FeGeAsO6 (P4_2nm)
functional: ML-r²SCAN
r2SCAN-calculated ε_inf: 5.04